Estimated by a model fitted to DFT

We ran ML-HSE06 hybrid DFT on interstitial F next to interstitial vanadium (V, which isn't a vacancy) in monoclinic HfO2 in P21/c (remark: shallow levels aren't counted) and found that its ε(0/1-) − E_v is 4.28 eV. We ran estimated HSE06 hybrid DFT on an interstitial vanadium atom next to a selenium substitutional in diamond cubic Si in No. 227 (remark: shallow levels aren't counted) and found that its transition level above valence band (+1/0) is 0.97 eV. When Mg on the Al site paired with Mo on the Al site in theta-Al2O3 is calculated with ML-estimated HSE06, the binding energy with pair and constituents neutral is 3.76 eV. When Cl on N's site next to Sn on Ga's site in wurtzite GaN is calculated with ML-HSE06, the binding energy for all-neutral constituents is 0.42 eV. We ran ML-estimated HSE06 on the N_i defect immediately neighbouring Si occupying one In site in bixbyite In2O3 in Ia-3 (remark: shallow levels aren't counted) and found that its thermodynamic +3/+2 level above the valence band is 1.05 eV. When the Cr_i defect adjacent to an interstitial Li atom in 4H-SiC in P63mc is calculated with estimated HSE06 (remark: shallow levels aren't counted), the transition level above valence band (+2/+1) is 1.68 eV. When C substituting for La and the V_La defect side by side in hexagonal La2O3 in P-3m1 is calculated with estimated HSE06 (remark: shallow levels aren't counted), the energy of the +2/+1 transition above the valence band top is 0.6 eV. When a single W atom replacing Ga immediately neighbouring B on the Ga sublattice in β-Ga2O3 is calculated with ML-HSE06, the binding energy (positive if they attract) (B_Ga(0) + W_Ga(+1) → B_Ga–W_Ga(+1)) is 0.19 eV. When substitutional Cd on the Zr site and Ga substituting for Hf on neighbouring sites in HfZrO4 in Pc (an ordered alloy) is calculated with ML-HSE06, the complex binding energy with E_F at the host's own trapped hole's level is 0.75 eV.